Properties predicted by machine learning (not first-principles results).

We ran ML-r2SCAN+rVV10 with HSE06 band edges on the cubic Co2FeSi(111)/monoclinic BiS2(10-1) interface (remark: this method failed a lab check) and found that its φBn is 0.60 eV. We ran ML-r2SCAN+rVV10 with HSE06 band edges on Pmmn Cu3Al(001) on F-43m TiPtGe(110) (remark: this method failed a lab check) and found that its φBn is 0.92 eV. When the hexagonal Ti2AlN(0001)/CaGeF6(01-12) (R-3) interface is calculated with ML-r2SCAN+rVV10 with HSE06 band edges (remark: this method failed a lab check), the φBn is 1.21 eV. We ran ML-r2SCAN+rVV10 with HSE06 band edges on the tetragonal Ta2B(101)/trigonal AgScSe2(10-10) interface, fit 2 (remark: this method failed a lab check) and found that its φBn is 0.52 eV. We ran ML-r2SCAN+rVV10 with HSE06 band edges on the cubic TiW(110) [bcc (110)]/tetragonal Ba4Sb2O(001) interface (remark: this method failed a lab check) and found that its φBn is -0.15 eV. When the cubic Co(100)/hexagonal YCuO2(11-20) interface is calculated with ML-r2SCAN+rVV10 with HSE06 band edges (remark: this method failed a lab check), the φBn is 1.94 eV. When the cubic PrCd(100)/cubic AlAs(111)B interface, fit 3 is calculated with ML-r2SCAN+rVV10 with HSE06 band edges (remark: this method failed a lab check; 4f levels left out), the φBn is 0.67 eV. We ran ML-r2SCAN+rVV10 with HSE06 band edges on the hexagonal Be(10-11)/4H SiC(10-10) interface (remark: this method failed a lab check) and found that its φBn is 1.63 eV. We ran ML-r2SCAN+rVV10 with HSE06 band edges on Fm-3m Ir(111) on Pnna GeAsSe(001) (remark: this method failed a lab check) and found that its φBn is 1.07 eV. When the hexagonal Nb3Se4(10-10)/hexagonal MnTe(0001) interface is calculated with ML-r2SCAN+rVV10 with HSE06 band edges (remark: this method failed a lab check), the φBn is 0.59 eV. When the orthorhombic SrRuO3(100)/rhombohedral CaCN2(01-12) interface is calculated with ML-r2SCAN+rVV10 with HSE06 band edges (remark: this method failed a lab check), the φBn is 3.01 eV. We ran ML-r2SCAN+rVV10 with HSE06 band edges on Fm-3m Cu(111) on P-1 In4Sn3O12(001) (remark: this method failed a lab check) and found that its φBn is -0.20 eV.